* Sc6Fe16Ga7 (Fm-3m): ML-r2SCAN formation energy -0.21 eV per atom
* indium phosphide (P63mc), C atom occupying a P lattice site (CP): ML-r2SCAN+rVV10 with HSE06 band edges (remark: further charges may be stable) transition level above valence band (0/-1) 0.04 eV
* LaBi2 (Cmcm), Bi and La on each other's sites, charge: 0: ML-r2SCAN+rVV10 energy to exchange two nearby atoms 2.73 eV
* Cu7MgF16 (Fm-3m), (331) surface: ML-r2SCAN surface energy 0.52 J/m²
* a-Si37.5Y1.2O30.7N30.7: ML-r2SCAN (remark: a learned potential made the glass) static dielectric constant 6.59
* CaCu (Cmcm): ML-r2SCAN (remark: without LO-TO splitting) highest zone-center phonon frequency 199 cm⁻¹
* Ru impurity in HCP Co at T = 600 K: ML-r2SCAN free energy of segregation to grain boundaries -0.20 eV
* Cu6FeLiS8 (F-43m): ML-r2SCAN bulk modulus 74 GPa
* calcium scandate (Fd-3m), temp. 300 K: ML-r2SCAN isotopically pure lattice thermal conductivity 13.4 W/(m K)
* Ca2Cd2As2O (P63/mmc), neutral As vacancy, As-rich: ML-r2SCAN formation energy 2.71 eV
* KH3Cl4 (P-6c2): ML-r2SCAN static dielectric constant 5.86
* Ca2MnAs2 (Ibam), (010)-oriented surface, from the bulk band edges: ML-HSE06 ionization potential 3.70 eV